| compound | space group | functional | remark | result |
|---|---|---|---|---|
| Zr4ZnAg4TeC7 | #156 | ML-r2SCAN | - | formation energy per atom -0.34 eV per atom |
| Ga0.25Al0.75Sb/GaSb0.6875As0.3125 heterojunction, pseudomorphic on In0.4375Al0.5625As(001) | - | ML-HSE06 with spin–orbit coupling | this method failed a lab check | conduction band discontinuity ΔEc (positive if higher in GaAs0.3125Sb0.6875) -0.18 eV |